Surrogate-model predictions

When Pm-3m YAg(110) on R-3m GaGeTe(0001) is calculated with ML-estimated r2SCAN+rVV10 (remark: this method failed a lab check: work of separation), the work of separation is 0.91 J/m².
We ran ML-estimated r2SCAN+rVV10 on Ti₂GaN(0001) on a ScB₁₂(111) substrate and found that its work of separation is 8.53 J/m².
When BaPd(010) on a Pb₂O₃(10-1) substrate is calculated with ML-estimated r2SCAN+rVV10 (remark: this method failed a lab check: work of separation), the work of separation is 1.84 J/m².
We ran ML-estimated r2SCAN+rVV10 on W₅Si₃(101) on a Nb₂GaC(0001) substrate and found that its work of separation is 4.95 J/m².